Formula & Space group & Method & Refractive index at long wavelengths \\
\hline
Rb2BaAs2W5O22 & Ima2 & ML-r²SCAN shifted to the HSE06 gap & 2.03 \\
tetragonal Cs₂PtO₂ & P-42m, No. 111 & ML-r²SCAN shifted to the HSE06 gap & 1.96 \\